Ag5 Fe1 La6 [Cmmm, orthorhombic]
functional: ML-r2SCAN
permittivity at 633 nm (ε2): 15

Al1 Ca4 Hf1 Pt1 Rh4 [Pm-3m, cubic]
functional: ML-r2SCAN
permittivity at 633 nm (ε2): 13

La8Tm2TePS4 [Ima2]
functional: ML-r²SCAN+rVV10
permittivity at 633 nm (ε2): 7

In1 Nb4 S4 Se4 [F-43m, cubic]
functional: ML-r2SCAN
permittivity at 633 nm (ε2): 4

La1 Mg1 Ru2 [P41, tetragonal]
functional: ML-r2SCAN
permittivity at 633 nm (ε2): 26

Au6 Ba1 Bi2 [P-3, trigonal]
functional: ML-r2SCAN
permittivity at 633 nm (ε2): 22

Ag2 Ni2 O6 Sb1 [C2/m, monoclinic]
functional: ML-r²SCAN+U
permittivity at 633 nm (ε2): 2

As1 S4 Sb3 Y8 [R-3m, rhombohedral]
functional: ML-r2SCAN
permittivity at 633 nm (ε2): 5

C1 Ca2 Ir1 Pd1 [P4/mmm, tetragonal]
functional: ML-r2SCAN
permittivity at 633 nm (ε2): 11

Np20Cu20SiAu3 [C2/m]
functional: ML-r2SCAN
permittivity at 633 nm (ε2): 21

Ba2 Pd3 Rh1 S4 [I4mm, tetragonal]
functional: ML-r2SCAN
permittivity at 633 nm (ε2): 9

Bi2 In1 Pd2 [C2/m, monoclinic]
functional: ML-r2SCAN
permittivity at 633 nm (ε2): 24